In place of calculations or measurements, all entries below give a machine-learned model's estimate of what the named method would yield. Some random noise has been added.

In the ML-estimated HSE06 description of the Ta interstitial paired with one Br atom in place of a host As atom at nearest-neighbour distance in In0.5Ga0.5As, with In and Ga in alternate (001) planes (the real alloy is mostly random), the neutral binding energy (referenced to the two isolated neutral defects, positive if pairing is favoured) is 0.62 eV.
ML-estimated HSE06 puts the binding energy for a defect pair in Ge (Fd-3m) with Mg substituting for Ge next to Pd at an interstitial site (remark: all defects neutral) at about 1.6 eV.
The ML-estimated HSE06 functional places the pair binding energy for the V_As defect and Y at a site normally held by Ga on neighbouring sites in GaAs (F-43m) (remark: all defects neutral) at 1.67 eV.
Q: What is the ML-estimated r2SCAN segregation energy per atom (most stable interface position minus a position inside the semiconductor) for the Mo3Ga (relaxed from COD 4003990)/Si(111) heterointerface hosting the Sc interstitial (remark: an idealized interface)? A: -2.5 eV.
The pair dissociation energy (energy needed to split the neutral pair into isolated neutral defects) that ML-estimated HSE06 assigns to a pair of adjacent defects in Si (Fd-3m) comprising a single Ni interstitial and the H-on-Si substitution is about 3.2 eV.
The table lists the ML-estimated HSE06 interstitial trapping energy for silicon containing an extra C atom between lattice sites attached to a complex of one vacancy and one Be on adjoining lattice sites (remark: all defects neutral) as about 5.72 eV.
When the Sr_Ge substitutional defect and an extra C atom between lattice sites in adjacent positions in the SiGe lattice is treated with ML-estimated HSE06, the pair binding energy (energy of the isolated neutral defects minus that of the neutral pair) is about 2.0 eV.
With ML-estimated r2SCAN, the segregation energy (dopant energy at the best interface site minus that inside the semiconductor) for the Pd2Ge/SiGe(001) interface with one Sb atom in place of a host Si atom (remark: an idealized interface) is about -1.04 eV.
Q: What is the ML-estimated HSE06 binding energy for a pair of adjacent defects in La2O3 (P-3m1) comprising the Ag_i defect and substitutional Si on the La site (remark: all defects neutral)? A: 0.61 eV.
With exchange and correlation described by ML-estimated r2SCAN, the segregation energy (dopant energy at the best interface site minus that inside the semiconductor) for S substituting for Si sitting between the amorphous Hf0.5Zr0.5O1.45N0.36 film and the Si(001) surface (remark: an idealized interface; a learned potential made the glass) is -2.0 eV.
With exchange and correlation described by ML-estimated HSE06, the binding energy (neutral pair relative to its separate neutral parts, positive if bound) for interstitial Li as a nearest neighbour of the Ag interstitial in SiGe, ordered as zinc blende (the real alloy is random) is 0.6 eV.
With exchange and correlation described by ML-estimated r2SCAN+rVV10, the work of separation after relaxation for Mo(110) bonded to polar orthorhombic hafnia-type ZrO2(210) with Al at 13.8 atoms per nm² in between (remark: this method failed a lab check: a work of adhesion's change between two substrates) is about 1.6 J/m2.
The table lists the ML-estimated r2SCAN dopant segregation energy for an extra Nb atom between lattice sites at an interface site in the Ta5Si3 (relaxed from COD 1528331)/Si(111) stack (remark: an idealized interface) as -2.1 eV.
